- zirconium niobium lead oxide Zr2Nb2PbO7 (P2/m): ML-HSE06 estimated band-gap energy 0.35 eV
- Mg16Sn15SiP32 (I-4): ML-HSE06 estimated band-gap energy 2.17 eV
- NdAl3(BTe3)4 (C2): ML-HSE06 (remark: 4f levels left out) estimated band-gap energy 1.67 eV
- H18C11N11 (C2): ML-QSGW estimated band-gap energy 6.34 eV
- Al2SeS2 (Cm): ML-DD-r²SCANH with spin-orbit coupling estimated band-gap energy 4.08 eV
- CuTaSe2 (R-3m): ML-HSE06 estimated band-gap energy 0.00 eV
- HgMo3Se6 (P-3m1): ML-HSE06 with spin-orbit coupling estimated band-gap energy 0.90 eV
- intermetallic PrNiBi (F-43m): ML-evGW0 (remark: 4f levels left out) estimated band-gap energy 0.51 eV